Estimates for ideal, clean interfaces

Q: What does ML-r2SCAN+rVV10 give for the ThN (100) [Fm-3m]/4H SiC (11-20) interface (remark: this method failed a lab check: work of separation)?
A: The work of interfacial separation is 2.66 J/m^2.

Q: What does ML-r2SCAN+rVV10 give for the NiSb (0001) [P6_3/mmc]/InTaO4 (110) [P2/c] interface (remark: this method failed a lab check: work of separation)?
A: The work of interfacial separation is 1.73 J/m^2.

Task: estimate the ML-r2SCAN+rVV10 result for the Ba2Nb5O9 (001) [P4/mmm]/Cu2CdSnTe4 (001) [I-42m] interface (remark: this method failed a lab check: work of separation).
Answer: work of interfacial separation 0.98 J/m^2

Q: What does ML-r2SCAN+rVV10 give for the TiRe (111) [Pm-3m]/InSe (0001) [P6_3/mmc] interface (remark: this method failed a lab check: work of separation)?
A: The work of interfacial separation is 2.02 J/m^2.

Q: What does ML-r2SCAN+rVV10 give for the Ni3S2 (10-11) [R32]/Nb3B4 (001) [Immm] interface?
A: The work of interfacial separation is 3.29 J/m^2.

Task: estimate the ML-r2SCAN+rVV10 result for the BeS (100) [F-43m]/PbF2 (111) [Fm-3m] interface.
Answer: work of interfacial separation 1.16 J/m^2

Task: estimate the ML-r2SCAN+rVV10 result for the HfMo2 (100) [Fd-3m]/Na3AgO2 (001) [Ibam] interface (remark: this method failed a lab check: work of separation).
Answer: work of interfacial separation 2.49 J/m^2

Task: estimate the ML-r2SCAN+rVV10 result for the SmRh (110) [Pm-3m]/Li2ZrF6 (10-10) [P-31m] interface (remark: this method failed a lab check: work of separation).
Answer: work of interfacial separation 0.83 J/m^2